Formula & Space group & Functional & Bulk modulus K [GPa] \\
\hline
Sr6Au2Ga & I4/m & ML-r2SCAN+rVV10 & 24.1 \\